According to ML-DFT (r2SCAN), CsGeRhF6 (Imma) has an electron effective mass of 2.14 m_e.
According to ML-HSE06 + SOC, the In₀.₁₂₅Al₀.₂₅Ga₀.₆₂₅Sb–Al₀.₈₇₅Ga₀.₁₂₅As₀.₁₈₇₅Sb₀.₈₁₂₅ heterointerface, strained to InP (001) (remark: this method failed a lab check) has a band offset CBM(Al₀.₈₇₅Ga₀.₁₂₅As₀.₁₈₇₅Sb₀.₈₁₂₅) − CBM(In₀.₁₂₅Al₀.₂₅Ga₀.₆₂₅Sb) of -0.02 eV.
At the ML-r2SCAN+rVV10 level, triclinic Pd1 S6 Ti2 (P1̄, #2) shows a mh* of 0.87 m_e.
According to ML-DFT (r2SCAN), tetragonal La1 Pd8 Pt4 (I4/mmm, #139) has an electrical resistivity at 300 K of 33.4 μΩ cm.
According to ML-r2SCAN with HSE06 band edges, ZrNi₂Ga on top of 3C-SiC (100) (remark: this method failed a lab check) has a ΦBn of 0.56 eV.
According to an ML model of a dielectric-dependent hybrid + SOC, AgNbO3/K0.5Ag0.5SbO3 on SrSnO3(001) (remark: this method failed a lab check) has a band offset VBM(AgNbO₃) − VBM(K₀.₅Ag₀.₅SbO₃) of 0.29 eV.
At the ML-hybrid DFT (HSE06) level, orthorhombic Al2 Br6 Dy1 P1 (Cmcm, #63) (remark: 4f levels left out) shows a predicted VBM–CBM gap of 3.55 eV.
According to ML-DFT (r2SCAN), a single Mg ↔ Ni site swap in cubic C1 Mg1 Ni3 (Pm3̄m, #221) (charge: 0) has an energy required to interchange two atoms on nearby lattice sites of 1.82 eV.
According to ML-DFT (r2SCAN), rhombohedral As1 P3 Sc8 Se4 (R3̄m, #166) has a shear modulus μ of 63 GPa.
According to ML-DFT (r2SCAN), cubic ordered Ge₀.₈₇₅Si₀.₁₂₅F₄ (I4̄3m, #217) has a shear modulus μ of 6.0 GPa.
At the ML-hybrid DFT (HSE06) level, Rb4LiAg10F8 (P-31m) shows a predicted VBM–CBM gap of 0.00 eV.
According to ML-DFT (r2SCAN), orthorhombic Ga1 Si1 Ta1 (Fdd2, #43) has a shear modulus μ of 114 GPa.
At the ML-hybrid DFT (HSE06) level, rhombohedral Cr6 S8 Sb1 (R3̄, #148) shows a predicted VBM–CBM gap of 0.06 eV.
At the ML-r2SCAN with HSE06 band edges level, molybdenum on the bismuth site in orthorhombic Bi2 Mo1 O6 (Pca2₁, #29) (in the growth limit that most favours this defect) (remark: further charges may be stable) shows a defect formation energy at mid-gap of -0.41 eV.
According to ML-hybrid DFT (HSE06), monoclinic Al1 Cr3 Se8 V1 (Cm, #8) has a predicted VBM–CBM gap of 0.45 eV.
At the ML model of the study of adsorption in HSE06+D4 (starting from r2SCAN's structures) level, the (0 0 1) tetragonal Co4 Fe1 V3 surface (P4/mmm, #123) shows an adsorption energy of oxygen from HSE06 with the D4 dispersion correction of -1.68 eV.